A fitted model's guesses.

Within ML-r²SCAN+rVV10, Be3Cs4Gd4HgTe12 (Imma) (remark: without LO-TO splitting) is found to have an ω_max(Γ) of 490 cm-1. Within ML-r²SCAN+rVV10 with HSE06 band edges, a film of CoGa3(001) on Ca2Ge(001) (remark: this method failed a lab check) is found to have an n-type Schottky barrier of 0.64 eV. a-In0.63Ge0.21Si0.16Ox was studied in ML-r²SCAN+rVV10 (remark: a learned potential made the glass), where its ΔEf equals -1.98 eV per atom. Within ML-r²SCAN+rVV10 with HSE06 band edges, a film of Ga(001) on RbTmS2(10-14) (remark: this method failed a lab check; 4f levels left out) is found to have an n-type Schottky barrier of 0.95 eV. Within ML-r²SCAN+rVV10, I4/mmm Ba4As2O(101) on Pnnm CrB4(101) (remark: this method failed a lab check) is found to have an interfacial work of separation of 1.37 J/m². Within ML-r²SCAN, a Ti2Ga/GaSb(100) Schottky contact is found to have a specific interfacial energy of 0.73 J/m². GeHf6Pd2 (Immm) was studied in ML-r²SCAN, where its K0 equals 135 GPa. monolayer ZrS2 on Ta(111) was studied in ML-r²SCAN+rVV10 with HSE06 band edges (remark: this method failed a lab check), where its n-type Schottky barrier equals 0.61 eV. Ba2CrO6Ti (I4/mmm) was studied in ML-HSE06, on the structure from r²SCAN+U, where its electronic dielectric constant equals 6.02. Within ML-r²SCAN, a-AlTiPOx (Al:Ti:P = 80:14:6) (remark: a learned potential made the glass) is found to have a dielectric constant κ (static) of 9.8. a Cu2As/diamond(100) Schottky contact was studied in ML-r²SCAN with HSE06 band edges (remark: this method failed a lab check), where its n-type Schottky barrier equals 4.45 eV. Mo as a dilute alloying solute in gold (Fm-3m) was studied in ML-r²SCAN, where its solution enthalpy referenced to the pure solute element equals 1.35 eV. C on O's site in NaPr(SeO4)2 (P-1) was studied in ML-HSE06 (remark: further charges may be stable; 4f levels left out), where its transition level ε(0/-) measured from the VBM equals 4.20 eV. Within ML-r²SCAN, lithium gallium telluride (I-42d) is found to have an electronic dielectric constant of 6.50. the Re2Y (10-11) surface (P6_3/mmc) was studied in ML-r²SCAN+rVV10, where its surface energy equals 2.62 J/m². the CsCuS3Si (001) surface (C2/m) was studied in ML-r²SCAN+rVV10, where its surface energy equals 0.18 J/m².